Values estimated by a neural network (not calculations):

We ran ML-r²SCAN with hybrid band edges on amorphous Ti0.9Lu0.1O1.95/GaN (remark: a learned potential made the glass; this method failed a lab check) and found that its electron barrier is 0.6 eV.
When the (331) SnTiMo2 surface [No. 225] is calculated with ML-r²SCAN, the work function is 4.2 eV.